# Output of a DFT surrogate for possibly hypothetical materials

ML-r2SCAN+rVV10 gives Nb(110) on a N-terminated ε-Fe2N-type Ta₂N(1̄21̄1) substrate (remark: this method failed a lab check) a work of separation of 4.16 J/m². ML-r2SCAN+rVV10 gives Mo(110) on a scheelite-type CaWO₄(112) substrate (remark: this method failed a lab check) a work of separation of 1.25 J/m².